crystal	symmetry	functional	rigidity modulus [GPa]
YbU4Al12B8Au	R-3m	ML-DFT (r2SCAN)	92
BaW2O6(SeO3)	P21	ML-DFT (r2SCAN)	31.2